Surrogate-model predictions

compound; space group; functional; remark; estimated VBM–CBM gap [eV]
C12H10O4PbS2; C2/c; ML-HSE06 hybrid DFT; -; 3.03
Sr4YNb5O15; R3, No. 146; ML-HSE06 hybrid DFT; -; 0.00
Sn2VF6; P2_1/c, No. 14; ML-HSE06 hybrid DFT; -; 2.63
Na2RuNbO6; Fddd; ML-HSE06 hybrid DFT; -; 1.86
K6In3Br4Cl11; C2/m, No. 12; ML-HSE06 hybrid DFT; -; 4.06
Ba2CaTaO6; C2/m; ML-HSE06 hybrid DFT; -; 0.00
huntite-type GdGa3(BO3)4; -; ML-HSE06 hybrid DFT; -; 6.67
Ca3Mg3Te2O12; R3, No. 146; ML-HSE06 hybrid DFT; -; 5.01
Pt12Ru12O41; Imm2, No. 44; ML-HSE06 hybrid DFT; -; 0.17
Ba(ClO3)2·H2O; C2/c, No. 15; ML-HSE06 hybrid DFT; -; 7.28
CTe3; C2, No. 5; ML-PBE0; -; 1.07
Na2CuInF7; Pnma, No. 62; ML-HSE06 hybrid DFT; -; 4.62
KYb(NH2)4; C2/c, No. 15; ML-HSE06 hybrid DFT; -; 3.77
Cs2Cu2ThS4; C2/m, No. 12; an ML model of an optimally tuned hybrid with spin-orbit coupling; -; 2.34
Ti3Pb4Se2O16; Cm; ML-HSE06 hybrid DFT; -; 3.35
RbMnP2O7; C2; ML-HSE06 hybrid DFT; -; 2.71
C24H26Ni2Pa4O10; P-1, No. 2; ML-HSE06 hybrid DFT; -; 2.87
Co4Ge3Si; Pm; ML-HSE06 hybrid DFT; -; 0.00
ordered Cs0.5Rb0.5Ga0.5Al0.5Se2; C2, No. 5; ML-HSE06 hybrid DFT; -; 3.52
Li5H4; P-3m1, No. 164; ML-HSE06 hybrid DFT; -; 0.00
FrRbI2; R-3m, No. 166; ML-HSE06 hybrid DFT; -; 4.68
K3TbBr6; P2_1/c, No. 14; ML-HSE06 hybrid DFT; 4f levels left out; 5.84
CrMg5F12; P-62m, No. 189; ML-HSE06 hybrid DFT; -; 3.97
NaZnGaAs2; Pnma; ML-HSE06+D3; -; 0.81
C15H16ClMnN3O2; P-1, No. 2; ML-HSE06 hybrid DFT; -; 3.24
BiSc3Te6; P2/m; ML-HSE06 hybrid DFT; -; 1.09
Li2Fe(SO4)Br3; P2_1/m, No. 11; ML-HSE06 hybrid DFT; -; 2.62
LaMgN3; P-1, No. 2; ML-HSE06 hybrid DFT; -; 0.81
Ba2Cu2VF12; P-1, No. 2; ML-HSE06 hybrid DFT; -; 3.10
Ba3Na4Si2NiO12; I4/mmm; ML-HSE06 hybrid DFT; -; 2.03
NiGeO3; Ibca, No. 73; ML-HSE06 hybrid DFT; -; 3.68
In3TeSe3; C2/m, No. 12; ML-HSE06 hybrid DFT; -; 0.24